Estimates only: a machine-learned model predicted what each named method would give, and no value below is a calculation or measurement. Some random noise has been added.

Next is C at a site normally held by Ge at the Ge(111) face beneath a layer of YC2 (relaxed from COD 1532420) (remark: an idealized interface), where ML-estimated r2SCAN puts the best-site segregation energy (interface minus semiconductor interior) at -1.0 eV.
Checked the ML-estimated r2SCAN interfacial work of separation for the Tl(0001)/TaSi2(10-11) (C40 structure) junction incorporating 3.4e14 atoms/cm² of S (remark: not checked against measurements) and got 0.6 J/m².
Entry for a single Ba atom replacing Ge directly beside one Ca atom in place of a host Si atom in SiGe, ordered as zinc blende (the real alloy is random): ML-estimated HSE06 neutral-pair binding energy (positive when the pair is more stable than its separate neutral parts) = 2.6 eV.
The ML-estimated r2SCAN+rVV10 functional places the relaxed separation work for δ-MoN-type MoN(0001) coated with Sn(100), with 7.9 Cl atoms per square nanometre at the boundary (remark: this method has passed no lab check, and failed one on pairs that react) at 1.0 J/m2.
Using ML-estimated r2SCAN, we find that the segregation energy per atom (most stable interface position minus a position inside the semiconductor) for NbGe2 on Si(111) with interstitial Na at the interface (remark: an idealized interface) is about -1.5 eV.
When one Ge atom in place of a host Si atom at the junction of V3Sn and Si(111) (remark: an idealized interface) is treated with ML-estimated r2SCAN, the segregation energy (best interface site versus semiconductor bulk, negative values favour pile-up) is about -0.2 eV.
ML-estimated r2SCAN | the Ga(010)/rutile-type MgF2(110) junction incorporating 8.4 atoms/nm² of F (remark: not checked against measurements) | work of separation | 0.92 J/m²
Going by ML-estimated r2SCAN, the dopant segregation energy (positive if the dopant prefers the semiconductor interior to every interface site) for Ga on the Si sublattice at the buried interface of Cr3Si-covered SiGe(110) (remark: an idealized interface) should be -0.42 eV.
Modelling the W(110)/Co-ended CoSi(111) (FeSi structure) interface with O at a coverage of 1/2 ML (remark: not checked against measurements) with ML-estimated r2SCAN, one finds that the relaxed work of separation (impurity left on the energetically preferred surface) is about 1.7 J/m2.
The ML-estimated HSE06 result for the binding energy (neutral pair relative to its separate neutral parts, positive if bound) of a pair of adjacent defects in hafnon, HfSiO4 comprising an interstitial Sc atom and substitutional Ru on the Si site is about 7.8 eV.
ML-estimated r2SCAN+rVV10 work of separation for the Zr(0001)/A-type sesquioxide-type La2O3(0001) interface after the addition of 0.25 ML of S (remark: this method failed a lab check: a work of adhesion's change between two substrates): about 1.6 J/m2.
In ML-estimated r2SCAN, the segregation energy (minimum dopant energy over interface sites minus its energy within the semiconductor) associated with the Li interstitial at the interface between ScNiSi (relaxed from COD 1523283) and Si(111) (remark: an idealized interface) is about 0.43 eV.
Within ML-estimated HSE06, the defect-pair binding energy for the 1NN complex of substitutional Cd on the Si site with the Na-on-Si substitution in Si (Fd-3m) (remark: all defects neutral) comes to 1.52 eV.
Q: What is the ML-estimated r2SCAN relaxed separation energy per unit area for the CoAl(110)/WSi-ended W5Si3-type W5Si3(110) interface after the addition of a sheet density of 1.0e15 P atoms per cm² (remark: not checked against measurements)? A: 1.9 J/m2.
Entry for F on the O sublattice next to the Li_i defect in SiO2: ML-estimated HSE06 binding energy (separated minus paired, all defects neutral) = about 0.31 eV.
Modelling substitutional C on the Ge site at an interface site in the NiAl/Ge(110) stack (remark: an idealized interface) with ML-estimated r2SCAN, one finds that the segregation energy (dopant energy at the best interface site minus that inside the semiconductor) is -0.5 eV.
The binding energy of the added interstitial for an interstitial Nb atom trapped by the vacancy-centred Ga4V cluster in silicon (remark: all defects neutral), according to ML-estimated HSE06, is about 1.8 eV.
